Estimated by a model fitted to DFT

Within estimated r2SCAN+rVV10, tetragonal MnPd(110) with a cubic Nb3Pt(111) overlayer is found to have a work per unit area to separate the interface into two free surfaces of 3.6 J/m².

trigonal CaMg2Bi2(10-11) with a C49 zirconium disilicide (001) overlayer was studied in estimated r2SCAN+rVV10 (remark: this method failed a lab check: work of separation), where its work per unit area to separate the interface into two free surfaces equals 0.9 J/m².

Within estimated r2SCAN+rVV10, orthorhombic calcium titanate (001) with a hexagonal Hf5Ge3(10-10) overlayer (remark: this method failed a lab check: work of separation) is found to have a work per unit area to separate the interface into two free surfaces of 2.6 J/m².

orthorhombic scandium(III) selenide (001) with a hexagonal titanium(0001) overlayer was studied in estimated r2SCAN+rVV10 (remark: this method failed a lab check: work of separation), where its work per unit area to separate the interface into two free surfaces equals 2 J/m².

Within estimated r2SCAN+rVV10, cubic sodium fluoride (100) with a hexagonal LaCu2(10-10) overlayer (remark: this method failed a lab check: work of separation) is found to have a work per unit area to separate the interface into two free surfaces of 0.4 J/m².

β-ThCl4(001) with a fcc silver(110) overlayer was studied in estimated r2SCAN+rVV10 (remark: this method failed a lab check: work of separation), where its work per unit area to separate the interface into two free surfaces equals 0.5 J/m².

Within estimated r2SCAN+rVV10, tetragonal germanium dioxide (100) with a tetragonal cadmium tin arsenide (110) overlayer is found to have a work per unit area to separate the interface into two free surfaces of 0.5 J/m².

Pm-3m HoRh(100) on P4/mbm Nb3B2(111) was studied in estimated r2SCAN+rVV10, where its work per unit area to separate the interface into two free surfaces equals 4.7 J/m².

Within estimated r2SCAN+rVV10, hexagonal sodium peroxide (10-10) with a cubic rubidium auride oxide (110) overlayer is found to have a work per unit area to separate the interface into two free surfaces of 0.8 J/m².

Pm-3m HoTl(100) on P4/n SrBr2(001) was studied in estimated r2SCAN+rVV10 (remark: this method failed a lab check: work of separation), where its work per unit area to separate the interface into two free surfaces equals 0.9 J/m².

orthorhombic calcium sulfate (100) with a pyrochlore bismuth iridate (111) overlayer was studied in estimated r2SCAN+rVV10 (remark: this method failed a lab check: work of separation), where its work per unit area to separate the interface into two free surfaces equals 0.9 J/m².

Within estimated r2SCAN+rVV10, cubic sodium chloride (100) with a β′-TaRu(101) overlayer (remark: this method failed a lab check: work of separation) is found to have a work per unit area to separate the interface into two free surfaces of 0.5 J/m².

orthorhombic silicon disulfide (100) with a hexagonal potassium arsenide (0001) overlayer was studied in estimated r2SCAN+rVV10, where its work per unit area to separate the interface into two free surfaces equals 0.2 J/m².

Within estimated r2SCAN+rVV10, scandium(0001) on top of hafnium disilicide (101) (remark: this method has passed no lab check, and failed one on pairs that react) is found to have a reversible work per unit area to separate the interface into two free surfaces of 3.2 J/m².

Within estimated r2SCAN+rVV10, monoclinic Hf2Te(001) with an orthorhombic V6Si5(110) overlayer is found to have a work per unit area to separate the interface into two free surfaces of 1.7 J/m².

tetragonal Nb3Si2(100) with a tetragonal pentaniobium trisilicide (110) overlayer was studied in estimated r2SCAN+rVV10, where its work per unit area to separate the interface into two free surfaces equals 4 J/m².